Rough figures, taken from calculations and perturbed at random

With approximate hybrid DFT (HSE06), we obtain for the (S<sub>O</sub> + Mg<sub>Hf</sub>) complex in baddeleyite-type HfO<sub>2</sub> an association energy ((Mg<sub>Hf</sub>–S<sub>O</sub>)<sup>0</sup> from Mg<sub>Hf</sub><sup>2-</sup> + S<sub>O</sub><sup>2+</sup>, positive = bound) of 2.04 eV.